Machine-learning estimates, not calculations

Calculations on Ni(111) on ZrO2-ended BaZrO3(001) (cubic perovskite structure) with ML-estimated r²SCAN+rVV10 (remark: this method failed a lab check: a work of adhesion's change between two substrates) yield an ideal work of separation (W_sep) of 1.53 J m⁻².
With ML-estimated r²SCAN+rVV10, we obtain for cubic FeCo (110) deposited on hexagonal NiSb (10-11) a separation work of 2.92 J m⁻².
With ML-estimated r²SCAN+rVV10, we obtain for R3m MoS2(0001) on C2/m AlNbO4(001) a separation work of 0.36 J m⁻².
With ML-estimated r²SCAN+rVV10, we obtain for orthorhombic Cu2GeTe3 (010) deposited on cubic PbS (100) (remark: this method failed a lab check: work of separation) a separation work of 0.41 J m⁻².
With ML-estimated r²SCAN+rVV10, we obtain for Ir (111) on top of NaF (001) (rock salt type) (remark: this method failed a lab check: a work of adhesion's change between two substrates) an ideal work of separation (W_sep) of 0.48 J m⁻².
Calculations on Ba (110) on top of C (110) (diamond structure) with ML-estimated r²SCAN+rVV10 (remark: this method failed its lab check) yield an ideal work of separation (W_sep) of 2.54 J m⁻².
Calculations on Pnma SrNbO3(100) on P31c Si3N4(10-10) with ML-estimated r²SCAN+rVV10 (remark: this method failed a lab check: work of separation) yield a separation work of 2.73 J m⁻².
Calculations on cubic Fe (100) deposited on cubic BaSnO3 (110) with ML-estimated r²SCAN+rVV10 (remark: this method failed a lab check: work of separation) yield a separation work of 2.19 J m⁻².